Surrogate-model predictions

## Pd3S (111) (Cmcm) on top of BaNb4O6 (001) (P4/mmm)
ML-predicted r2SCAN+rVV10 results
work of separation W_sep: 1.5 J/m²

## Bi2Al4O9 (100) (Pbam) on top of SrZn2As2 (10-11) (P-3m1)
ML-predicted r2SCAN+rVV10 results
work of separation W_sep: 0.31 J/m²

## Sc2C (01-11) (P-3m1) on top of Fe (110) (Im-3m)
ML-predicted r2SCAN+rVV10 results
work of separation W_sep: 3.44 J/m²

## Ta3B2 (100) (P4/mbm) on top of TaRu (110) (P4/mmm)
ML-predicted r2SCAN+rVV10 results
work of separation W_sep: 5.25 J/m²

## Y5Ge3 (10-10) (P63/mcm) on top of BaAgSb (0001) (P63/mmc)
ML-predicted r2SCAN+rVV10 results
remark: this method failed a lab check: work of separation
work of separation W_sep: 1.09 J/m²

## CdZnTe2 (112) (P-4m2) [zincblende (110)] on top of KSmS2 (10-14) (R-3m)
ML-predicted r2SCAN+rVV10 results
work of separation W_sep: 0.39 J/m²

## Pd4S (100) (P-421c) on top of Pd3Te2 (021) (Cmcm)
ML-predicted r2SCAN+rVV10 results
work of separation W_sep: 2.47 J/m²

## YB2 (11-20) (P6/mmm) on top of Xe (100) (Fm-3m)
ML-predicted r2SCAN+rVV10 results
remark: this method failed a lab check: work of separation
work of separation W_sep: 0.26 J/m²

## Gd3NbO7 (100) (Cmcm) on top of CdF2 (110) (Fm-3m)
ML-predicted r2SCAN+rVV10 results
work of separation W_sep: 1.71 J/m²

## Sr3Ti2O7 (001) (I4/mmm) on top of AgBr (100) (Fm-3m)
ML-predicted r2SCAN+rVV10 results
work of separation W_sep: 0.96 J/m²

## Cmcm VB(010) on P-6m2 ZrTe(10-11)
ML-predicted r2SCAN+rVV10 results
work of separation W_sep: 3.28 J/m²

## Fm-3m Al(110) on Pnma PdSi(101)
ML-predicted r2SCAN+rVV10 results
work of separation W_sep: 2.18 J/m²

## Ir3Si (001) (I4/mcm) on top of LiPb (10-11) (R-3m)
ML-predicted r2SCAN+rVV10 results
work of separation W_sep: 2.79 J/m²

## P-43m Cu3VS4(100) on I41/a CaMoO4(001)
ML-predicted r2SCAN+rVV10 results
work of separation W_sep: 0.79 J/m²

## I41/a SrMoO4(001) on P41212 MgAs4(100)
ML-predicted r2SCAN+rVV10 results
work of separation W_sep: 0.4 J/m²

## AlP (110) (F-43m) on top of RbCl (110) (Fm-3m)
ML-predicted r2SCAN+rVV10 results
work of separation W_sep: 0.38 J/m²